Estimates only: a machine-learned model predicted what each named method would give, and no value below is a calculation or measurement. Some random noise has been added.

The segregation energy (minimum dopant energy over interface sites minus its energy within the semiconductor) obtained with ML-predicted r2SCAN for B at an interstitial site at the interface that SiGe(001) forms with amorphous Al0.6Hf0.4O1.7 (remark: an idealized interface; a learned potential made the glass) is -2.1 eV.
Evaluating the dopant segregation energy (best interface site relative to the semiconductor interior, negative if the interface is preferred) for B substituting for Si at the interface of Si(001) with an overlayer of amorphous Hf2La2O7 (remark: an idealized interface; a learned potential made the glass) with ML-predicted r2SCAN gives -0.3 eV.
ML-predicted HSE06 | the Ni_i defect paired with the Ba_Ge substitutional defect at nearest-neighbour distance in germanium | defect-pair binding energy (all species neutral, positive for attraction) | 1.90 eV
Our ML-predicted HSE06 estimate of the trapping energy (energy released when the neutral cluster binds one more neutral interstitial) for interstitial Mo attached to a vacant site bordered by four N in substitutional positions in Ge is 1.5 eV.
Property: binding energy (cost of moving the two defects far apart, all species neutral); system: the nearest-neighbour configuration of O substituting for Si and Mg substituting for Ge in SiGe, ordered as zinc blende (the real alloy is random); ML-predicted HSE06 value: 3.3 eV.
For a pair of adjacent defects in zinc-blende InP comprising a single C atom replacing P and interstitial Pt (remark: all defects neutral), we find the ML-predicted HSE06 defect-pair binding energy to be about 0.63 eV.
